Rough figures, taken from calculations and perturbed at random.

Going by approximate r2SCAN+rVV10 with HSE06 band edges, the VBO (SnS − HgI₂) for monolayer HgI₂ stacked on monolayer SnS (remark: this method failed a lab check: barrier for holes) should be 1.26 eV.
If you need the VBO (PtSTe − BiI₃) for monolayer BiI₃ stacked on monolayer PtSTe (remark: this method failed a lab check: barrier for holes), approximate r2SCAN+rVV10 with HSE06 band edges gives about 1.6 eV.
If you need the VBO (SnSe₂ − GeSe) for monolayer GeSe stacked on monolayer SnSe₂ (remark: unreliable, as it has next to no gap; this method failed a lab check: barrier for holes), approximate r2SCAN+rVV10 with HSE06 band edges gives about -1.0 eV.
For a system consisting of monolayer PtTe₂ stacked on monolayer PtS₂ (remark: this method failed a lab check: barrier for holes), the approximate r2SCAN+rVV10 with HSE06 band edges VBO (PtS₂ − PtTe₂) is -2.2 eV.
Modelling monolayer MoₓW₁₋ₓTe₂ (x = 0.5) stacked on monolayer MoS₂ (remark: this method failed a lab check: barrier for holes) with approximate r2SCAN+rVV10 with HSE06 band edges, one finds that the VBO (MoS₂ − Mo₀.₅W₀.₅Te₂) is about -0.81 eV.
The VBO (MoTeSe − WTeSe) for monolayer WTeSe stacked on monolayer MoTeSe (remark: this method failed a lab check: barrier for holes), according to approximate r2SCAN+rVV10 with HSE06 band edges, is about -0.2 eV.
The approximate r2SCAN+rVV10 with HSE06 band edges functional places the VBO (HfS₂ − SnS₂) for monolayer SnS₂ stacked on monolayer HfS₂ (remark: this method failed a lab check: barrier for holes) at about 0.0 eV.
The short answer is that the approximate r2SCAN+rVV10 with HSE06 band edges VBO (SnSe₂ − MgBr₂) for monolayer MgBr₂ stacked on monolayer SnSe₂ (remark: this method failed a lab check: barrier for holes) is about 1.78 eV.
